Machine-learning estimates, not calculations

Crystal & Functional & Work of separation W$_{sep}$ [J/m^2] \\
\hline
β-Co (111)/FeAl$_3$Si$_2$ (001) junction & surrogate r2SCAN+rVV10 & 3.75 \\